A fitted model's guesses for known or invented materials (not calculations).

| Formula | Symmetry | System | Theory | Electron work function [eV] |
|---|---|---|---|---|
| Ti2V3Mo4(01-12) surface | P-3m1, trigonal | - | ML-r2SCAN+rVV10 | 4.2 |
| ScPd(101) surface | Cmcm, orthorhombic | - | ML-r²SCAN | 3.7 |
| Ba4Na2AgP7Pt2 | P3m1 | (01-14) surface | ML-r2SCAN+rVV10 | 3.4 |
| CoCuNi2Ge2(10-11) surface | P63/mmc, hexagonal | - | ML-r²SCAN | 4.7 |